| crystal | functional | remark | result |
|---|---|---|---|
| V₃B₂ (100) on top of Tc (0001) | ML-r²SCAN+rVV10 | this method failed a lab check | work of separation W_sep 5.2 J/m^2 |
| Ga₃₇As₁₅Se₄₈ glass (at.%) | an ML model of a learned potential | - | density 4.5 g/cm3 |